In place of calculations or measurements, all entries below give a machine-learned model's estimate of what the named method would yield. Some random noise has been added.

What does ML-predicted DFT-HSE06 give for the pairing energy for neutral pair from neutral constituents (positive if bound) of a defect pair of an oxygen vacancy and a hydrogen interstitial defect in cassiterite (tin dioxide)? about 1.05 eV.
In the ML-predicted DFT-HSE06 description of the (N_P + Feᵢ) complex in zincblende gallium monophosphide, the binding energy Eb (positive = bound) for neutral pair from neutral constituents is 1.0 eV.
If you need the binding energy Eb (> 0 is attractive) for neutral defects for Mn on Si's site next to interstitial W in Si2N2O (Cmc21), ML-predicted DFT-HSE06 gives about 5.7 eV.
For a system consisting of a complex of hydrogen substituting for S and an adsorbed carbon atom at nearest-neighbour separation in MoS$_2$ monolayer, the ML-predicted DFT-HSE06 association energy (energy released on pairing, with all species neutral) is 2.81 eV.
For the Fe-Li pair (Fe_i–Li_Si) in 3C-SiC, we find the ML-predicted DFT-HSE06 binding energy (positive if they attract) (between neutral defects) to be 4.72 eV.
In ML-predicted DFT-HSE06, the binding energy (positive if they attract) (between neutral defects) associated with Ti on Hf's site next to interstitial Mn in HfO2 (Pca21) is 1.99 eV.
Next is the Se_O–Niᵢ center in monoclinic ZrO₂ (P2₁/c, no. 14), where ML-predicted DFT-HSE06 puts the E_b for neutral pair from neutral constituents (positive = bound) at -0.43 eV.
The ML-predicted DFT-HSE06 value of the binding energy of the complex for neutral defects (energy cost of separating the pair) for a complex of a nitrogen-on-oxygen substitution and sodium in an interstitial position in theta-aluminum(III) oxide is about 4.8 eV.
For the As–Li complex (AsO–LiZn) in OZn, the ML-predicted DFT-HSE06 pair binding energy for neutral pair from neutral constituents (> 0 is attractive) is about 0.4 eV.
The table lists the ML-predicted DFT-HSE06 binding energy (positive if they attract) (between neutral defects) for Te replacing S adjacent to interstitial Fe in zinc-blende ZnS (F$\bar{4}$3m) as 0.51 eV.
For the sulfur–sodium complex (S_As–Na_i) in cubic gallium arsenide, the association energy (neutral pair from neutral constituents, positive = bound) expected from ML-predicted DFT-HSE06 is about 0.56 eV.
